Estimated by a model fitted to DFT

fcc Pd (111) on a hexagonal Ti (0001) substrate | estimated r2SCAN+rVV10 | ideal work of separation (W_sep) 5.71 J/m2
I41/amd MoB(001) on P63/mmc BN(0001) | estimated r2SCAN+rVV10 (remark: this method failed a lab check: work of separation) | ideal work of separation (W_sep) 0.33 J/m2
tetragonal AgGaS₂ (101) on a cubic CdS (100) substrate | estimated r2SCAN+rVV10 | ideal work of separation (W_sep) 0.92 J/m2
Fm-3m LaTe(100) on P213 FeSi(110) | estimated r2SCAN+rVV10 (remark: this method failed a lab check: work of separation) | ideal work of separation (W_sep) 1.97 J/m2
scheelite-type CaZnF₄ (101) on a tetragonal Ba₂TiSi₂O₈ (110) substrate | estimated r2SCAN+rVV10 | ideal work of separation (W_sep) 1.57 J/m2
P63/m Nb3Se4(11-20) on I41md TaAs(001) | estimated r2SCAN+rVV10 | ideal work of separation (W_sep) 2.06 J/m2
rhombohedral PtTe (0001) on a cubic DyH₂ (111) substrate | estimated r2SCAN+rVV10 | ideal work of separation (W_sep) 1.33 J/m2
trigonal Co₂AlSi₂ (011̄1) on an orthorhombic Ru₅Si₃ (110) substrate | estimated r2SCAN+rVV10 | ideal work of separation (W_sep) 4.55 J/m2
bcc Mo (110) on a hexagonal MnBi (101̄0) substrate | estimated r2SCAN+rVV10 | ideal work of separation (W_sep) 2.57 J/m2
cubic ZnSe (110) on a monoclinic Ca₃V₂O₈ (201) substrate | estimated r2SCAN+rVV10 | ideal work of separation (W_sep) 0.55 J/m2
bcc Li (100) on a bcc Ta (100) substrate | estimated r2SCAN+rVV10 | ideal work of separation (W_sep) 1.84 J/m2
Hf (0001) deposited on Ta-terminated ε-Fe2N-type Ta₂N (0001) | estimated r2SCAN+rVV10 (remark: this method has passed no lab check, and failed one on pairs that react) | separation work 4.97 J/m2
Pm-3m MgPd(110) on Fm-3m TbAs(100) | estimated r2SCAN+rVV10 | ideal work of separation (W_sep) 1.5 J/m2
Rh(001) on SrF2(111) (fluorite structure) | estimated r2SCAN+rVV10 (remark: this method failed a lab check: a work of adhesion's change between two substrates) | separation work 0.68 J/m2
P-6m2 ZrTe(11-20) on I4/mmm Ca4Bi2O(001) | estimated r2SCAN+rVV10 (remark: this method failed a lab check: work of separation) | ideal work of separation (W_sep) 0.57 J/m2
hexagonal YB₂ (101̄1) on a cubic Rb₂S (111) substrate | estimated r2SCAN+rVV10 (remark: this method failed a lab check: work of separation) | ideal work of separation (W_sep) 0.67 J/m2
Pnma IrSi(101) on Pm-3m TmTl(100) | estimated r2SCAN+rVV10 | ideal work of separation (W_sep) 3.56 J/m2
L10 MnPt (001) on a tetragonal MoO₂ (100) substrate | estimated r2SCAN+rVV10 | ideal work of separation (W_sep) 2.34 J/m2
hexagonal ZnO (112̄0) on an orthorhombic SrCaSn (001) substrate | estimated r2SCAN+rVV10 | ideal work of separation (W_sep) 1.45 J/m2
cubic HoTl (110) on an orthorhombic BaZnOS (110) substrate | estimated r2SCAN+rVV10 (remark: this method failed a lab check: work of separation) | ideal work of separation (W_sep) 2.16 J/m2
Pm-3m HoRh(111) on P63/mmc Ru(0001) | estimated r2SCAN+rVV10 | ideal work of separation (W_sep) 3.77 J/m2
hexagonal AuSn (101̄0) on a tetragonal TiAl₃ (101) substrate | estimated r2SCAN+rVV10 | ideal work of separation (W_sep) 2.4 J/m2
MAX-phase V₂GaC (101̄0) on a monoclinic Ga₂O₃ (100) substrate | estimated r2SCAN+rVV10 (remark: this method failed a lab check: work of separation) | ideal work of separation (W_sep) 0.84 J/m2
tetragonal CdZnTe₂ (100) [zincblende (110)] on an orthorhombic YF₃ (010) substrate | estimated r2SCAN+rVV10 | ideal work of separation (W_sep) 0.3 J/m2